Ti3B2N [Immm, no. 71], (010) slab by an ML model of the study of adsorption in HSE06+D4 (starting from r2SCAN+rVV10's structures) -> oxygen adsorption energy E_ads at the HSE06-D4 level -2.12 eV
SrTiOZr [I212121, no. 24] by ML-r²SCAN -> estimated electronic band gap 0.00 eV
a-Al2O3–MgO–Ta2O5 (48.1 mol% Al2O3, 47.3 mol% MgO, 4.6 mol% Ta2O5) by ML-r2SCAN with HSE06's shift (remark: a learned potential made the glass; this method failed a lab check) -> estimated Tauc gap energy E_T 5.36 eV
amorphous Ge35Te51Se14 by ML-r2SCAN+D3 (remark: a learned potential made the glass) -> energy of formation per atom 0.01 eV per atom
a-SiO2/a-HfO2 (oxide layer: 75% Ra + 25% Nb) by ML-r²SCAN (remark: a learned potential made the glass; this method failed a lab check; the HfO2 is largely crystalline) -> threshold voltage shift -0.990 V
K4Mg3H10 [I4/mmm] by ML-r²SCAN -> average electron effective mass 0.56 mₑ
NiCu3Zn2 [Pmmm, no. 47] by ML-r²SCAN -> estimated electronic band gap 0.00 eV
F-43m CdTe(110) on P-3m1 Ho2O2Se(01-11) by ML-r2SCAN+rVV10 (remark: this method failed a lab check) -> ideal work of separation 0.34 J m⁻²
TlZn3FeO6 [R3m, no. 160] by ML-GW (G0W0@HSE06) -> estimated electronic band gap 2.31 eV
amorphous HfO2 with a GaZr metal gate, with 7 O/nm² at the interface by ML-r²SCAN (remark: a learned potential made the glass) -> work of adhesion W_ad for rigid separation 3.31 J m⁻²
ordered CuTe0.5Se1.5 [Cc, no. 9] by ML-r2SCAN+rVV10 -> ΔE_f -0.07 eV per atom
Mg4Al [Immm, no. 71] by ML-r²SCAN -> Drude plasma frequency calculated with r2SCAN 7.25 eV
AgBi3O4Cl2 [Amm2], (160) surface by ML-r²SCAN -> surface energy per unit area 0.49 J m⁻²
SiGe–amorphous Si0.9Sc0.1O1.95 interface by ML-r2SCAN with hybrid band edges (remark: a learned potential made the glass; this method failed a lab check) -> ΔE_c (Si0.9Sc0.1O1.95 relative to SiGe) 3.57 eV
Pm-3m TmTl (100)/P63mc InN (10-10) by ML-r2SCAN+rVV10 (remark: this method failed a lab check) -> ideal work of separation 3.51 J m⁻²
La3Ni2S7 [I4/mmm] by ML-r²SCAN -> rigidity modulus 40.9 GPa